Ti<sub>2</sub>GeN<sub>4</sub> (space group C2/m)
functional: ML-r²SCAN
bulk modulus: 227 GPa

Ca<sub>2</sub>MgSnAu<sub>2</sub> (space group P-3m1)
functional: ML-r²SCAN
shear modulus: 25 GPa

Al0.75Ga0.25As0.375Sb0.625/In0.1875Al0.8125Sb on InP(001)
functional: ML-HSE06 + spin-orbit coupling
remark: this method failed a lab check
hole barrier from the first layer into the second: -0.4 eV

amorphous 94.7ZrO<sub>2</sub>·5.3Lu<sub>2</sub>O<sub>3</sub>
functional: ML-r2SCAN+rVV10
remark: a learned potential made the glass
formation energy: -3.7 eV/atom

Ag5Rh2Ga4 (space group Pbam), (041) surface
functional: ML-r²SCAN
work function: 4.5 eV

Ti2Pt2SbSi (space group Pm), Al on Si's site
functional: ML-DD-RSH-CAM
remark: further charges may be stable
transition level above valence band (0/-1): 0.0 eV

junction between CdSe<sub>0.875</sub>Te<sub>0.125</sub> and GaAs<sub>0.9375</sub>P<sub>0.0625</sub>, pseudomorphic on Zn<sub>0.5625</sub>Cd<sub>0.4375</sub>Te(110)
functional: ML-HSE06 + spin-orbit coupling
remark: this method failed a lab check
hole barrier from the first layer into the second: -0.9 eV

ZrO<sub>2</sub> with a Ti<sub>3</sub>Cu metal gate
functional: ML-r²SCAN
remark: a learned potential made the glass; this method failed a lab check
effective work function: 3.8 eV

amorphous Si89B11 oxynitride with 34% N
functional: ML-r²SCAN
remark: a learned potential made the glass
static dielectric constant: 5.1

Sr<sub>2</sub>Tb<sub>10</sub>Mg<sub>55</sub> (space group P-62m)
functional: ML-r²SCAN
plasma frequency: 2.5 eV

Nb<sub>5</sub>Si<sub>3</sub>–CdSe(000-1) interface
functional: ML-r²SCAN
interface energy: 0.7 J/m²

amorphous Ti45Si43Zr12 oxide
functional: ML-r2SCAN with HSE06's shift
remark: a learned potential made the glass; this method failed a lab check
estimated Tauc gap: 4.4 eV